Machine-learning estimates, not calculations

surrogate HSE gives the N_O–Re_Hf complex in polar orthorhombic HfO₂ (Pca2₁, no. 29) (remark: shallow levels aren't counted) a (5−/4−) CTL above the VBM of 5.74 eV.